CaY3B8Ir6Rh4 [R-3]; ML-r2SCAN; B0: 206 GPa
Ba₂CuAu₃ [Fmmm]; ML-r2SCAN; B0: 51.1 GPa
PdAu₆ [R-3m]; ML-r2SCAN; B0: 158 GPa
K3LiW2O8 [Pna21]; ML-r²SCAN+rVV10; B0: 28.7 GPa
LaNd₄Te₃ [I4/mmm]; ML-r2SCAN; B0: 58 GPa
BaPr₂Sc₂O₇ [P2₁/c]; ML-r2SCAN; B0: 143 GPa
Zr₂Ti₃₃Zn₃Si₁₅Ge₄ [Cm]; ML-r2SCAN; B0: 142 GPa
Sc₂NiAs₂ [P6₃/mmc]; ML-r²SCAN+rVV10; B0: 114 GPa
Nd₂InBiO₆ [P2₁/c]; ML-r2SCAN; B0: 147 GPa
Ca₂Zn₃O₄ [P2₁]; ML-r2SCAN; B0: 99 GPa
ScTa₄Nb₃C₈ [Immm]; ML-r2SCAN; B0: 307 GPa
MgIr2In2 [Immm]; ML-r2SCAN; B0: 138 GPa
RbTmP₄O₁₂·6H₂O [C2/c]; ML-r2SCAN; B0: 35.3 GPa
Fe₇Ru₂ [Fmmm]; ML-r2SCAN; B0: 194 GPa
VCr₂Sn₂P [Cm]; ML-PBEsol; B0: 140 GPa
Y₂AuGa₃ [P6/mmm]; ML-r2SCAN; B0: 89 GPa